Approximate values: calculated results with some random noise added.

Approximate r2SCAN meta-GGA predicts the minimum energy found with respect to the nearest pair for charge -3 and defect–defect distance 4.19 Å for N replacing O next to Sr replacing Hf in monoclinic ordered Hf0.5Zr0.5O2 (Pc, No. 7, an ordered alloy) to be about -0.06 eV.
For the minimum energy found with respect to the nearest pair for charge 0 and defect–defect distance 4.91 Å for Mg replacing Zr next to an O vacancy defect in monoclinic zirconium oxide, the approximate r2SCAN meta-GGA value is 0.73 eV.
Modelling P on Te's site next to a vacancy of Zn in ZnTe (F-43m) (remark: P_Te–v_Zn can rearrange into a lower defect) with approximate r2SCAN meta-GGA, one finds that the minimum energy found with respect to the nearest pair for charge -3 and defect–defect distance 5.07 Å is -0.89 eV.
System: Mg replacing In next to N replacing P in zinc-blende indium(III) phosphide; functional: approximate r2SCAN meta-GGA; minimum energy found with respect to the nearest pair for charge -1 and defect–defect distance 4.9 Å: 0.23 eV.
Going by approximate r2SCAN meta-GGA, the minimum energy found with respect to the nearest pair for charge +1 and defect–defect distance 4.78 Å for C replacing O next to Mo replacing In in bixbyite indium sesquioxide (Ia-3, No. 206) (remark: a level of C_O–Mo_In may be missing) should be 2.1 eV.
What does approximate r2SCAN meta-GGA give for the minimum energy found with respect to the nearest pair for charge +1 and defect–defect distance 4.35 Å of N replacing C next to a C vacancy defect in 4H-silicon carbide? -0.1 eV.
For reference, the approximate r2SCAN meta-GGA minimum energy found with respect to the nearest pair for charge +2 and defect–defect distance 3.65 Å for F on O's site next to Ge on Ga's site in β-Ga2O3 (C2/m) is 0.0 eV.
Using approximate r2SCAN meta-GGA, we find that the minimum energy found with respect to the nearest pair for charge 0 and defect–defect distance 4.77 Å for C replacing O next to W replacing Hf in monoclinic ordered Hf0.5Zr0.5O2 (Pc, No. 7, an ordered alloy) is about 2.88 eV.
According to approximate r2SCAN meta-GGA, the minimum energy found with respect to the nearest pair for charge -2 and defect–defect distance 4.53 Å for N replacing O next to N replacing O in hafnon (hafnium orthosilicate) equals about -0.1 eV.
Property: minimum energy found with respect to the nearest pair for charge +3 and defect–defect distance 4.18 Å; system: Zr on Sc's site next to a vacancy of O in cubic Sc2O3 (Ia-3); approximate r2SCAN meta-GGA value: about -0.57 eV.
Estimated minimum energy found with respect to the nearest pair for charge -3 and defect–defect distance 3.87 Å for F replacing O next to a Ti vacancy defect in anatase titania (approximate r2SCAN meta-GGA): 0.50 eV.
Note that the approximate r2SCAN meta-GGA minimum energy found with respect to the nearest pair for charge -3 and defect–defect distance 4.43 Å for C replacing O next to La replacing Hf in monoclinic ordered Hf0.5Zr0.5O2 (Pc, No. 7, an ordered alloy) is -0.50 eV.
The predicted minimum energy found with respect to the nearest pair for charge +4 and defect–defect distance 4.35 Å for O on C's site next to S on C's site in 4H-SiC (P63mc) (remark: O_C–S_C(+4) may not be converged), using approximate r2SCAN meta-GGA, is -0.43 eV.
Within approximate r2SCAN meta-GGA, the minimum energy found with respect to the nearest pair for charge -1 and defect–defect distance 4.04 Å for Mg replacing Zn next to N replacing O in monoclinic InGaZnO4 (IGZO) (P2/m, No. 10, an ordered alloy) comes to -0.15 eV.
The predicted minimum energy found with respect to the nearest pair for charge -1 and defect–defect distance 4.47 Å for N on O's site next to Si on Hf's site in HfO2 (Pca21), using approximate r2SCAN meta-GGA, is 0.29 eV.
Approximate r2SCAN meta-GGA predicts the minimum energy found with respect to the nearest pair for charge +2 and defect–defect distance 5.13 Å for Ge on In's site next to Ge on In's site in bixbyite In2O3 (Ia-3) to be 0.2 eV.
